Surrogate-model predictions

We ran surrogate r2SCAN+rVV10 on the SrRuO3(100)/Ag(111) interface and found that its work of separation is 1.4 J m-2.
We ran surrogate r2SCAN+rVV10 on the ScSb(100)/Ni3Se2(01-12) interface and found that its work of separation is 0.7 J m-2.
We ran surrogate r2SCAN+rVV10 on the Rh2P(110)/Si(110) interface (remark: this method failed a lab check: work of separation) and found that its work of separation is 3.4 J m-2.
We ran surrogate r2SCAN+rVV10 on the Nb3S4(11-20)/cubic La(111) interface and found that its work of separation is 2.1 J m-2.
When the ZnO(10-10)/K2PtS2(011) interface is calculated with surrogate r2SCAN+rVV10, the work of separation is 0.7 J m-2.
When the Ta3Al2C(100)/SrPo(100) interface is calculated with surrogate r2SCAN+rVV10 (remark: this method failed a lab check: work of separation), the work of separation is 1.5 J m-2.
We ran surrogate r2SCAN+rVV10 on Fm-3m Pt(100) on Pm-3m Ca3PN(110) (remark: this method failed a lab check: work of separation) and found that its work of separation is 2.1 J m-2.
When the Sn(101)/In2Si2O7(010) interface is calculated with surrogate r2SCAN+rVV10 (remark: this method failed a lab check: work of separation), the work of separation is 1.5 J m-2.